Estimates, from a fitted model

# ML-estimated thermal conductivity k [W/(cm K)]; ML-estimated volume per atom [Å³]; ML-estimated polycrystalline bulk modulus [GPa]
CuSbSeO is 0.0116, 16.89, 79
SrFSnBiS$_3$ is 0.0073, 23.8, 39.0
Br3Cs2I3Pd is 0.0057, 37.2, 13.9
Sr4ErB3O10 is 0.0156, 13.47, 81
Li$_2$PbI is 0.115, 26.3, 21.8
KZnBi is 0.0211, 32.1, 26.3
Cs$_2$BaY$_2$As$_6$O$_{20}$ is 0.0180, 17.07, 50
K3NiNCl4O3 is 0.0103, 21.7, 19.2
K$_4$CdI$_6$ is 0.00464, 40.9, 12.0
CsInO$_2$ is 0.0302, 19.82, 64
K$_{21}$V$_3$Cd$_2$Te$_8$Se$_{12}$ is 0.0062, 34.8, 17.0
NaBiAsF9 is 0.0082, 14.41, 31.6
thulium nickel antimonide TmNi4Sb12 is 0.105, 22.5, 87
La$_3$Al$_5$O$_{12}$ is 0.068, 12.21, 154
ReAl$_2$ is 0.306, 14.42, 180
Ba$_4$Hf$_3$Se$_{10}$ is 0.0070, 28.9, 59
ZnSe$_{0.95}$S$_{0.05}$ is 0.080, 22.6, 65
K$_2$RbPtCl$_7$ is 0.0068, 27.7, 15.0
ZrZn2S4 is 0.0166, 21.1, 56
AlSi2HS6 (P-1) is 0.0214, 21.6, 19.1
sodium erbium selenide Na3ErSe3 is 0.0166, 25.5, 33.1
Sr$_2$Tb$_2$Co$_4$S$_{11}$ is 0.0121, 19.18, 66
Sb2Se0.8S2.2 is 0.0097, 25.1, 28.2
NaCaF$_3$ (Pm$\bar{3}$m) is 0.0362, 14.05, 56